Crystal  Space group  System  Method  Remark  Result
junction between MgSe and Cd0.9375Hg0.0625S on GaAs0.25Sb0.75(001)  -  -  ML-HSE06+SOC  this method failed a lab check  conduction band lineup (Hg0.0625Cd0.9375S measured from MgSe) -1.29 eV
K2PtBr4  P2_1/m, no. 11  at 300 K  ML-r²SCAN+rVV10  -  phonon thermal conductivity of the isotopically pure crystal 0.51 W/(m K)
RhTe2/single-layer ZrS2  -  -  ML-r²SCAN+rVV10  -  unrelaxed work of adhesion 0.28 J/m2
c-BN  -  boron vacancy migration, ion charge: 3, path: the easiest  ML-r²SCAN on a learned potential's paths  -  Em 3.71 eV
AuZn2  Fm-3m, no. 225  -  ML-r2SCAN meta-GGA  -  αV/3 at 300 K 18.3 ×10⁻⁶ K⁻¹
Cu2GeO3  Cc  -  ML-r2SCAN meta-GGA  -  εs 10.6
Nb  Pm-3n, no. 223  dilute Pt impurity  ML-r2SCAN meta-GGA  -  E_sol relative to the pure solute element -2.17 eV
amorphous Hf91Nb9 oxide  -  -  ML-r²SCAN+rVV10  a learned potential made the glass  ρ 9.06 g/cc
Hf2TiZn8PdW2  P4/mmm, no. 123  -  ML-r2SCAN meta-GGA  -  Drude plasma energy ħΩ_p 3.49 eV
Ga4TiO8  C2/m, no. 12  sodium interstitial defect (Na_{i})  an ML model of the study of a defect (r²SCAN, against HSE06's band edges, with one trapped carrier's self-interaction removed)  further charges may be stable  ΔEf of the defect at midgap under optimal growth conditions for its formation -0.85 eV
YGdO3  Pm-3m, no. 221  -  ML-r²SCAN+U  -  heat of formation -3.50 eV per atom
film of cubic RbF(100) on cubic Li2Se(111)  -  -  ML-r²SCAN+rVV10  this method failed a lab check  work of interfacial separation 0.50 J/m2
La2ScFeO  P4/mmm, no. 123  neutral lanthanum vacancy (V_{La}), La-rich  ML-r2SCAN meta-GGA  -  defect formation enthalpy ΔHf 1.74 eV
AgNbO3/BaZrO3 on PrScO3(001)  -  -  an ML model of a dielectric-dependent hybrid+SOC  this method failed a lab check  valence band lineup (AgNbO3 measured from BaZrO3) 1.11 eV
ZnCrSnS4  Imma  -  ML-r2SCAN meta-GGA  -  Drude plasma energy ħΩ_p 2.44 eV
Ba10Ca5Al4Ga6As20  P2_1, no. 4  -  ML-r²SCAN+rVV10  -  electron effective mass m* 0.66 m_0
DyTm3Hg4  Im-3m, no. 229  -  ML-DFT (PBEsol)  -  electron-phonon resistivity at 300 K 34.6 μΩ cm
MgSiO3  Pmna, no. 53  -  ML-r2SCAN meta-GGA  -  heat of formation -3.04 eV per atom
Hf(10-10)/single-layer Bi2Te3  -  -  ML-r²SCAN+rVV10 with HSE06 band edges  this method failed a lab check  ΦBn -0.55 eV
Al3V on amorphous ZrO2  -  -  ML-r2SCAN meta-GGA  a learned potential made the glass  unrelaxed W_sep 1.94 J/m2
Sr2Zr5NbPd2O7  R-3m, no. 166  -  ML-r2SCAN meta-GGA  -  bulk modulus 161 GPa
C40 HfSn2  -  -  ML-PBEsol+SOC  -  electron-phonon resistivity at 300 K 20.5 μΩ cm
BaZr2Ti3Pb2Se8O6  C2/c, no. 15  -  ML-r2SCAN meta-GGA  -  predicted energy band gap 0.76 eV
LiSrHfNbO6  F-43m  -  ML-r2SCAN meta-GGA  -  modulus of rigidity 93 GPa
NaTaS6  Cc, no. 9  tantalum vacancy (V_{Ta})  ML-r²SCAN with HSE06 band edges  further charges may be stable  donor level (+1/0) above Ev 0.53 eV
film of trigonal MgI2(0001) on monoclinic Hf2Te(100)  -  -  ML-r²SCAN+rVV10  this method failed a lab check  work of interfacial separation 0.28 J/m2
TiAs  P63/mmc  -  ML-r²SCAN+rVV10, quasi-harmonic to first order  -  mean linear thermal expansion coefficient at 300 K from r2SCAN 9.0 ×10⁻⁶ K⁻¹
Rh(100)/single-layer PtTe2  -  -  ML-r²SCAN+rVV10  -  unrelaxed work of adhesion 2.18 J/m2
Ca3BiAg2O9  P-3m1  -  ML-HSE06 hybrid DFT  -  predicted energy band gap 0.00 eV
film of La3Ta on Al2O3, with 4.5 interfacial O atoms per nm²  -  -  ML-r2SCAN meta-GGA  a learned potential made the glass; this method failed a lab check  Φm,eff 3.16 eV
amorphous Si81N19 oxynitride with 8% N  -  -  ML-r²SCAN with HSE06's shift  a learned potential made the glass; this method failed a lab check  predicted Tauc-plot optical bandgap 5.55 eV
film of c-BN(110) on zinc-blende ZnTe(100), coincidence cell 2  -  -  ML-r²SCAN+rVV10  this method failed a lab check  work of interfacial separation 0.35 J/m2